These calculated values have been blurred a little, so none is exact.

Result for the (N<sub>O</sub> + Mg<sub>Sc</sub>) complex in cubic Sc<sub>2</sub>O<sub>3</sub> (Ia-3, #206) (remark: Mg_Sc–N_O(+4) can rearrange into a lower defect; the host may rearrange around Mg_Sc–N_O(+4)), approximate HSE06 level, association energy for (Mg<sub>Sc</sub>-N<sub>O</sub>)<sup>••••</sup> formed from Mg<sub>Sc</sub><sup>×</sup> + N<sub>O</sub><sup>••••</sup> (isolated defects minus complex): about 1.98 eV.
The approximate r²SCAN prediction for the association energy for (Se<sub>As</sub>-Va<sub>Ga</sub>)<sup>×</sup> formed from Se<sub>As</sub><sup>•</sup> + Va<sub>Ga</sub>′ (isolated defects minus complex) of the (Va<sub>Ga</sub> + Se<sub>As</sub>) complex in cubic GaAs (remark: v_Ga can rearrange into a lower defect) is about 0.8 eV.
At the approximate r2SCAN+rVV10 level, the unrelaxed W<sub>sep</sub> for 1L SnSe/Rh(100) (remark: the sheet didn't stay whole) is about 3.26 J m⁻².
This section concerns N on O's site next to interstitial H in MgO (Fm-3m) (remark: N_O–H_i(+4) may not be converged), whose trap depth E<sub>c</sub> − E<sub>t</sub> (4+/1+) in approximate HSE06 is about 6.8 eV.
Checked the approximate HSE06 trap depth E<sub>c</sub> − E<sub>t</sub> (0/2-) for the (O<sub>As</sub> + Be<sub>Al</sub>) complex in zinc-blende AlAs (F-43m, #216) (remark: the host may rearrange around Be_Al–O_As(-2); at or just beyond a band edge in HSE06) and got about -0.42 eV.
For the (B<sub>Si</sub> + B<sub>Si</sub>) complex in zircon-type HfSiO<sub>4</sub> (remark: the host may rearrange around B_Si–B_Si(0)), the approximate r²SCAN metastable trap level E<sub>t</sub> − E<sub>v</sub> (0/1-) is 0.38 eV.
The table lists the approximate r²SCAN activation energy of diffusion for Va<sub>Ir</sub>-mediated Re<sub>Ir</sub> diffusion in Ir (Fm-3m, #225, fcc) as about 5.31 eV.
The entry for the InAlP (In content 68.75%)/InAlAs (In content 56.25%) heterojunction, pseudomorphic on InP(001) records the approximate HSE06 + SOC VBO (In<sub>0.6875</sub>Al<sub>0.3125</sub>P − In<sub>0.5625</sub>Al<sub>0.4375</sub>As) as about -0.2 eV.
For the (O<sub>N</sub> + Ge<sub>Si</sub>) complex in beta-Si<sub>3</sub>N<sub>4</sub> (P6<sub>3</sub>/m, #176) (remark: the host may rearrange around O_N(0)), approximate HSE06 gives the association energy for neutral defects (isolated defects minus complex) as about 1.4 eV.
